# Estimates from a network trained on simulations for possibly hypothetical materials (not simulated directly)

[ML-r2SCAN with HSE06 band edges] Ca₁₁Al₁₄O₃₂ (C2), substitutional N impurity at the O site (N_O), in the growth that favours it most (remark: further charges may be stable): formation energy at the VBM for charge state -1 = 4.94 eV
[ML-r2SCAN + SOC] K₄GeIF₂ (P2/m): spin splitting of the conduction band = 0.0 meV
[ML-r2SCAN meta-GGA] BeSi₂C₃ (P6₃/mmc): minimum lattice contribution to the thermal conductivity = 3.10 W/(m K)
[ML-r2SCAN meta-GGA] PtSe (P4₂/m), neutral missing Pt atom (v_Pt), Pt-rich: formation energy before relaxation = 1.89 eV
[ML-r2SCAN meta-GGA] Ba₂InGe₂ (P4/mbm): interband contribution to ε2 at 3 eV = 11.2
[ML-r2SCAN meta-GGA] LiTi₇Se₂ (I4/mmm): reflectivity for light of wavelength 450 nm = 49.8 %
[ML-r2SCAN+rVV10] Ca₃Ga₆Te₄Se₆S₂ (Cccm): universal anisotropy index A^U = 0.90
[ML-r2SCAN meta-GGA] La₃RhSn₃ (C2/m): interband contribution to ε2 at 0.5 eV = 46